| crystal | space group | system | functional | result |
|---|---|---|---|---|
| RhSbAs | P2₁2₁2₁, #19 | (101) surface | an ML model of the study of adsorption in HSE06+D4 (starting from r2SCAN's structures) | HSE06-D4 adsorption energy of NH₃ -1.16 eV |
| rhodium silicide | P2₁3, #198 | (100) surface | an ML model of the study of adsorption in HSE06+D4 (starting from r2SCAN's structures) | O adsorption energy (HSE06+D4) 0.11 eV |